{"compound": "GeIn2Sr3", "space_group": "No. 63", "method": "ML-DFT-r2SCAN", "Poisson ratio (ν)": 0.23}
{"compound": "AsEuNaO4", "space_group": "No. 62", "method": "ML-DFT-r2SCAN", "Poisson ratio (ν)": 0.30}
{"compound": "AgO4Ra2Sc", "space_group": "No. 123", "method": "ML-DFT-r2SCAN", "Poisson ratio (ν)": 0.32}
{"compound": "Ga2OSr6", "space_group": "No. 14", "method": "ML-DFT-r2SCAN", "Poisson ratio (ν)": 0.27}
{"compound": "Bi2V", "space_group": "No. 140", "method": "ML-DFT-r2SCAN", "Poisson ratio (ν)": 0.30}
{"compound": "B5Ni3W2", "space_group": "No. 44", "method": "ML-DFT-r2SCAN", "Poisson ratio (ν)": 0.28}
{"compound": "C4Ni7RhTi14V2", "space_group": "No. 115", "method": "ML-DFT-r2SCAN", "Poisson ratio (ν)": 0.30}
{"compound": "Bi2LaMg", "space_group": "No. 123", "method": "ML-r2SCAN+rVV10", "Poisson ratio (ν)": 0.34}
{"compound": "O4TeTi", "space_group": "No. 74", "method": "ML-r2SCAN+rVV10", "Poisson ratio (ν)": 0.23}
{"compound": "ordered In0.875Ga0.125Sb", "space_group": "No. 216", "method": "ML-r2SCAN+rVV10", "Poisson ratio (ν)": 0.29}
{"compound": "Rh8Se", "space_group": "No. 139", "method": "ML-DFT-r2SCAN", "Poisson ratio (ν)": 0.31}
{"compound": "AsCeO5Rb", "space_group": "No. 15", "method": "ML-DFT-r2SCAN", "Poisson ratio (ν)": 0.31}